Machine-learning estimates for materials that may not exist

Calculations on the junction between In0.5Al0.1875Ga0.3125As and InxAl1−xAs (x = 0.375) grown on InP(001) with ML-HSE06+SOC (remark: this method failed a lab check) yield an electron barrier from the first layer into the second of 0.5 eV.

Calculations on the junction between Hg0.6875Mg0.3125Se0.625Te0.375 and In0.8125Ga0.1875As0.0625P0.9375 grown on GaAs0.875P0.125(001) with ML-HSE06+SOC (remark: this method failed a lab check) yield an electron barrier from the first layer into the second of 0.7 eV.

Calculations on In0.4375Al0.5625As/In0.9375Ga0.0625As0.1875P0.8125 on Si0.5Ge0.5(001) with ML-HSE06+SOC (remark: this method failed a lab check) yield an electron barrier from the first layer into the second of -0.4 eV.

With ML-HSE06+SOC, we obtain for the junction between In0.25Ga0.75P0.3125Sb0.6875 and Hg0.375Zn0.625S0.3125Te0.6875 grown on InP(001) (remark: this method failed a lab check) an electron barrier from the first layer into the second of -0.3 eV.

Calculations on the junction between In0.3125Ga0.6875As0.3125Sb0.6875 and InAs1−xPx (x = 0.75) grown on InP(110) with ML-HSE06+SOC (remark: this method failed a lab check) yield an electron barrier from the first layer into the second of -0.3 eV.

Calculations on the junction between GaSb and InxAl1−xSb (x = 0.3125) grown on GaSb(001) with ML-HSE06+SOC (remark: this method failed a lab check) yield an electron barrier from the first layer into the second of 0.4 eV.

Calculations on the junction between ZnSe and ZnTe grown on GaSb(001) with ML-HSE06+SOC (remark: this method failed a lab check) yield an electron barrier from the first layer into the second of 0.9 eV.

Calculations on In0.875Ga0.125As0.3125P0.6875/In0.75Ga0.25P0.625Sb0.375 on GaAs(110) with ML-HSE06+SOC (remark: this method failed a lab check) yield an electron barrier from the first layer into the second of 0.0 eV.